Surrogate-model predictions

According to ML-HSE06, one Al atom in place of a host C atom immediately neighbouring an interstitial N atom in 4H-SiC [P63mc] has a neutral complex dissociation energy of 1.41 eV.